Values estimated by a neural network for known or invented materials (not first-principles results).

At the ML-r2SCAN with HSE06 band edges level, Ta3B4 on AlGaN2(0001) (remark: this method failed a lab check) shows a Schottky barrier to the conduction band of 2.27 eV.

According to ML-r2SCAN with HSE06 band edges, a ZrSi contact on O-terminated diamond(001) (remark: this method failed a lab check) has a Schottky barrier to the conduction band of 3.32 eV.

According to ML-r2SCAN with HSE06 band edges, an YGe contact on F-terminated diamond(110) (remark: this method failed a lab check) has a Schottky barrier to the conduction band of 0.86 eV.

At the ML-r2SCAN with HSE06 band edges level, a Ni3B contact on 4H-SiC(000-1) (remark: this method failed a lab check) shows a Schottky barrier to the conduction band of 1.25 eV.

According to ML-r2SCAN with HSE06 band edges, a Ti2Pd contact on AlSb(001) (remark: this method failed a lab check) has a Schottky barrier to the conduction band of 0.93 eV.

At the ML-r2SCAN with HSE06 band edges level, a Be2Fe contact on β-Ga2O3(001) (remark: this method failed a lab check) shows a Schottky barrier to the conduction band of -0.17 eV.

According to ML-r2SCAN with HSE06 band edges, TiIr3 on InGaP2(001) (remark: this method failed a lab check) has a Schottky barrier to the conduction band of 0.76 eV.

At the ML-r2SCAN with HSE06 band edges level, a Hf5Si3 contact on Si(110), with interfacial Au (remark: this method failed a lab check) shows a Schottky barrier to the conduction band of 0.47 eV.